About these data: all values are estimated by a machine-learned model of the named method and are neither calculated nor measured. Some random noise has been added.

The trap binding energy (last interstitial only, all species neutral, positive if trapped) that ML-hybrid DFT (HSE06) assigns to the Ti_i defect added to a vacancy with four C on neighbouring lattice sites in germanium (Ge) is 5.4 eV.
Estimated binding energy E_b (neutral defects, energy cost of separating the pair) for a vacancy of Si next to Nb on Ge's site in zinc-blende SiGe (F-43m, an ordered alloy) (ML-hybrid DFT (HSE06)): 2.6 eV.
For reference, the ML-hybrid DFT (HSE06) pairing energy for neutral defects (positive if bound) for a nearest-neighbor As_Ge–Ag_i pair in α-germanium is about 0.4 eV.
Method: ML-hybrid DFT (HSE06); property: binding energy E<sub>b</sub> (positive = bound) for neutral defects; structure: an indium–palladium defect pair (In<sub>Si</sub>–Pd<sub>i</sub>) in zinc-blende Si<sub>0.5</sub>Ge<sub>0.5</sub> (F-43m, an ordered alloy); value: 1.1 eV.
Entry for interstitial B next to interstitial Mn in diamond-cubic Ge (Fd-3m): ML-hybrid DFT (HSE06) E$_{b}$ (neutral pair from neutral constituents, positive means attraction) = 2.39 eV.
In the case of the Br(Si)–Mo(Si) center in Si, the binding energy (positive if they attract) (between neutral defects) from ML-hybrid DFT (HSE06) is 2.5 eV.
Estimated complex binding energy (positive = bound) for neutral pair from neutral constituents for the titanium interstitial next to a substitutional boron impurity in silicon-I (ML-hybrid DFT (HSE06)): 1.69 eV.
Within the ML-hybrid DFT (HSE06) approximation, the attachment energy (one extra neutral interstitial joining a neutral cluster, positive if bound) for an interstitial Co atom added to a complex of one vacancy and one C on adjoining lattice sites in diamond-cubic Ge (Fd-3m) takes the value 3.84 eV.
Modelling a S–Pt defect pair (S(Si)–Ptᵢ) in zinc-blende Si₀.₅Ge₀.₅ (F-43m, chemically ordered alloy) with ML-hybrid DFT (HSE06), one finds that the binding energy E_b (neutral defects, isolated defects minus complex) is 1.7 eV.
Checked the ML-hybrid DFT (HSE06) binding energy (positive if they attract) (between neutral defects) for the (Co_Ge + Sb_Ge) complex in Ge and got 1.4 eV.
